Estimated by a model fitted to DFT

{"formula": "I41md NbP(001) on Cmcm CrB(010)", "xc": "estimated r²SCAN+rVV10", "work of separation [J/m²]": 4.72}